Estimates from a network trained on simulations for real and hypothetical materials (not simulated directly):

Calculations on AgZn3 (I4/mmm) with ML-DFT-r2SCAN yield a K_0 of 99 GPa.

With ML-DFT-r2SCAN, we obtain for amorphous Si75Sc14Ti11 oxynitride with 31% N (remark: a learned potential made the glass) an E_form of -2.38 eV atom⁻¹.

Calculations on Sr2ZnAl2As4 (C2/m) with ML-r2SCAN and r2SCAN+rVV10 yield a static k value of 20.3.

Calculations on non-crystalline S42Si27Te31 with ML-r2SCAN+D3 (remark: a learned potential made the glass) yield an E_form of -0.35 eV atom⁻¹.